Machine-learning estimates, not calculations

P-6m2 MoC(10-10) on Pm-3m LaPb3(111) by ML-r2SCAN+rVV10 -> W_sep 2 J/m^2
I-4 Ni3P(100) grown on I4/mmm In(101) by ML-r2SCAN+rVV10 -> W_sep 2.5 J/m^2
P43212 ZnP2(001) grown on Fm-3m LiCl(100) by ML-r2SCAN+rVV10 -> W_sep 0.3 J/m^2
I4/mmm TaNi2(001) grown on I41/amd CaCrO4(110) by ML-r2SCAN+rVV10 (remark: this method failed a lab check: work of separation) -> W_sep 1.5 J/m^2
Cu(001)/Ti-ended Ti2SC(0001) by ML-r2SCAN+rVV10 (remark: this method has passed no lab check, and failed one on pairs that react) -> W_sep 3.9 J/m^2
I4/mcm CoSn2(100) grown on P4/mmm MnIr(112) by ML-r2SCAN+rVV10 -> W_sep 2.8 J/m^2
Fm-3m PaN(100) grown on R-3c Fe2O3(10-11) by ML-r2SCAN+rVV10 (remark: this method failed a lab check: work of separation) -> W_sep 3.4 J/m^2
Cmcm Y3Ge4(001) on Pnma PtSi(101) by ML-r2SCAN+rVV10 -> W_sep 2.3 J/m^2